# Predictions of a model fitted to DFT (not calculations)

At the ML-r2SCAN+rVV10 level, a neutral Se-site vacancy in Mg3Te2Se (Cmc2_1, #36) (Se-rich regime) shows an E_f of 4.49 eV. According to ML-DFT-r2SCAN, a neutral O-site vacancy in lanthanum tantalum oxide LaTa2O6 (C2/m, #12) (O-rich regime) has an E_f of 6.01 eV. At the ML-DFT-r2SCAN level, a neutral O-site vacancy in lanthanum aluminum gallium oxide La9Al2GaO18 (P1, #1) (O-rich regime) shows an E_f of 4.93 eV. At the ML-r2SCAN+rVV10 level, a neutral N-site vacancy in calcium thallium nitride Ca4TlN (Cmcm, #63) (N-rich regime) shows an E_f of 3.14 eV. At the ML-DFT-r2SCAN level, a neutral Sn-site vacancy in hafnium tin oxide HfSn2O4 (P4_2/mbc, #135) (Sn-rich regime) shows an E_f of 3.26 eV. According to ML-DFT-r2SCAN, a neutral Mn-site vacancy in Zr3Mn8Zn intermetallic (P3m1, #156) (Mn-rich regime) has an E_f of 1.50 eV. According to ML-r2SCAN+rVV10, a neutral Ta vacancy in TaPdS5 (Cmcm) (Ta-rich) has an E_f of 6.21 eV. At the ML-DFT-r2SCAN level, a neutral Ti vacancy in TiGe (Cmcm) (Ti-rich) shows an E_f of 2.13 eV. According to ML-DFT-r2SCAN, a neutral Y-site vacancy in YAuIn intermetallic (P-62m, #189) (Y-rich regime) has an E_f of 3.14 eV. According to ML-DFT-r2SCAN, a neutral In-site vacancy in NdAuIn intermetallic (Pnma, #62) (In-rich regime) has an E_f of 1.83 eV. At the ML-DFT-r2SCAN level, a neutral N-site vacancy in hafnium aluminum nitride Hf3AlN (Cmcm, #63) (N-rich regime) shows an E_f of 4.66 eV. According to ML-DFT-r2SCAN, a neutral Rh vacancy in MgZn9CrGaAg3Rh (Pmmm) (Rh-rich) has an E_f of 2.03 eV.